ML estimates (not first-principles results)

Within ML-r2SCAN with HSE06 band edges, interstitial Ra in Ra2As2O7 (P21/m) (in the growth that favours it most) (remark: further charges may be stable) is found to have a defect formation energy ΔH_D,q (q = +1, E_F = E_V) of 0.67 eV.
Within ML-r2SCAN+rVV10 with HSE06 band edges, S on P's site in Mg3Ga10Ge3P16 (P-43n) (in the growth that favours it most) (remark: further charges may be stable) is found to have a defect formation energy ΔH_D,q (q = +1, E_F = E_V) of -0.25 eV.
Within ML-r2SCAN with HSE06 band edges, a substitutional Sr impurity at the Ca site (Sr_Ca) in minrecordite (CaZnC2O6) (growth conditions most conducive to defect formation) (remark: further charges may be stable) is found to have a defect formation energy ΔH_D,q (q = +1, E_F = E_V) of -0.60 eV.
Cu on Sn's site in Ag2MgSnS4 (I-4) (in the growth that favours it most) was studied in ML-r2SCAN with HSE06 band edges (remark: further charges may be stable), where its defect formation energy ΔH_D,q (q = +1, E_F = E_V) equals 1.28 eV.
Within ML-r2SCAN with HSE06 band edges, a substitutional Cr impurity at the Zn site (Cr_Zn) in Zn2K3F7 (I4/mmm) (growth conditions most conducive to defect formation) (remark: further charges may be stable) is found to have a defect formation energy ΔH_D,q (q = +1, E_F = E_V) of -3.52 eV.
Within ML-r2SCAN with HSE06 band edges, a substitutional Al impurity at the Zn site (Al_Zn) in GaZnBaF7 (P21/c) (growth conditions most conducive to defect formation) (remark: further charges may be stable) is found to have a defect formation energy ΔH_D,q (q = +1, E_F = E_V) of -4.59 eV.
Within ML-r2SCAN with HSE06 band edges, a substitutional As impurity at the Ge site (As_Ge) in CdAg2GeS4 (Pmn21) (growth conditions most conducive to defect formation) (remark: further charges may be stable) is found to have a defect formation energy ΔH_D,q (q = +1, E_F = E_V) of -0.18 eV.
Within ML-r2SCAN with HSE06 band edges, a substitutional Cr impurity at the Y site (Cr_Y) in Y4Si2O7S3 (I41/amd) (growth conditions most conducive to defect formation) (remark: further charges may be stable) is found to have a defect formation energy ΔH_D,q (q = +1, E_F = E_V) of 1.49 eV.
La on Ca's site in Ca4As2O (I4/mmm) (in the growth that favours it most) was studied in ML-r2SCAN+rVV10 with HSE06 band edges (remark: further charges may be stable), where its defect formation energy ΔH_D,q (q = +1, E_F = E_V) equals -1.35 eV.
A H interstitial defect (H_i) in mullite-type Al4Bi2O9 (growth conditions most conducive to defect formation) was studied in ML-r2SCAN with HSE06 band edges (remark: further charges may be stable), where its defect formation energy ΔH_D,q (q = +1, E_F = E_V) equals -1.37 eV.
A H interstitial defect (H_i) in CuScS2 (Pnma) (growth conditions most conducive to defect formation) was studied in ML-r2SCAN with HSE06 band edges (remark: further charges may be stable), where its defect formation energy ΔH_D,q (q = +1, E_F = E_V) equals 0.59 eV.
A substitutional F impurity at the S site (F_S) in AlZn2CuS4 (I-42m) (growth conditions most conducive to defect formation) was studied in ML-r2SCAN with HSE06 band edges (remark: further charges may be stable), where its defect formation energy ΔH_D,q (q = +1, E_F = E_V) equals 0.53 eV.
A substitutional O impurity at the F site (O_F) in SrCF (C2/m) (growth conditions most conducive to defect formation) was studied in ML-r2SCAN with HSE06 band edges (remark: further charges may be stable), where its defect formation energy ΔH_D,q (q = +1, E_F = E_V) equals 0.07 eV.
Within ML-r2SCAN with HSE06 band edges, a substitutional Nb impurity at the Hf site (Nb_Hf) in ZrHf7O16 (P-1) (growth conditions most conducive to defect formation) (remark: further charges may be stable) is found to have a defect formation energy ΔH_D,q (q = +1, E_F = E_V) of -2.63 eV.
Ni on Al's site in Zn3GaAlSe6 (R3) (in the growth that favours it most) was studied in ML-r2SCAN with HSE06 band edges (remark: further charges may be stable), where its defect formation energy ΔH_D,q (q = +1, E_F = E_V) equals 0.83 eV.
Within ML-r2SCAN with HSE06 band edges, F on Se's site in BeSe (F-43m) (in the growth that favours it most) (remark: further charges may be stable) is found to have a defect formation energy ΔH_D,q (q = +1, E_F = E_V) of 0.39 eV.
Within ML-r2SCAN with HSE06 band edges, a substitutional Mn impurity at the Sc site (Mn_Sc) in Sc2SeS2 (Immm) (growth conditions most conducive to defect formation) (remark: further charges may be stable) is found to have a defect formation energy ΔH_D,q (q = +1, E_F = E_V) of 0.54 eV.
A H interstitial defect (H_i) in Sn2RuNiNb2 (I-42d) (growth conditions most conducive to defect formation) was studied in ML-r2SCAN with HSE06 band edges (remark: further charges may be stable), where its defect formation energy ΔH_D,q (q = +1, E_F = E_V) equals 0.47 eV.
Within ML-r2SCAN with HSE06 band edges, a F vacancy (V_F) in SnBaF6 (R-3) (growth conditions most conducive to defect formation) (remark: further charges may be stable) is found to have a defect formation energy ΔH_D,q (q = +1, E_F = E_V) of -3.76 eV.
Within ML-r2SCAN+rVV10 with HSE06 band edges, a substitutional Mg impurity at the In site (Mg_In) in InBiSe3 (R3m) (growth conditions most conducive to defect formation) (remark: further charges may be stable) is found to have a defect formation energy ΔH_D,q (q = +1, E_F = E_V) of 1.21 eV.
A substitutional Ge impurity at the As site (Ge_As) in Zn2Sr2As3 (C2/m) (growth conditions most conducive to defect formation) was studied in ML-r2SCAN with HSE06 band edges (remark: further charges may be stable), where its defect formation energy ΔH_D,q (q = +1, E_F = E_V) equals 1.55 eV.
Interstitial H in Li2GeO3 (Cmc21) (in the growth that favours it most) was studied in ML-r2SCAN with HSE06 band edges (remark: further charges may be stable), where its defect formation energy ΔH_D,q (q = +1, E_F = E_V) equals -2.08 eV.
Within ML-r2SCAN+rVV10 with HSE06 band edges, a substitutional La impurity at the Ca site (La_Ca) in GaCa2GeN (P21/m) (growth conditions most conducive to defect formation) (remark: further charges may be stable) is found to have a defect formation energy ΔH_D,q (q = +1, E_F = E_V) of 0.03 eV.
A H interstitial defect (H_i) in Mg2SiO4 (P-3m1) (growth conditions most conducive to defect formation) was studied in ML-r2SCAN with HSE06 band edges (remark: further charges may be stable), where its defect formation energy ΔH_D,q (q = +1, E_F = E_V) equals -1.65 eV.